Values estimated by a neural network for possibly hypothetical materials (not calculations)

Within ML-r2SCAN+rVV10 and r2SCAN, KYSiS4 in P21 is found to have a largest harvesting figure of 0.44 GPa. PbCdS2 in #166 was studied in ML-r2SCAN + spin-orbit coupling, where its conduction spin splitting equals 0.0 meV. Cr3Fe2Co in #123 was studied in ML-DFT-r2SCAN, where its absorption of a small sphere in water (700 to 1350 nm) equals 4.01 μm²/μm³. Rb2NaBe2H7 in #139 was studied in ML-DFT-r2SCAN, where its electron mass (along c) equals 1.41 m_e.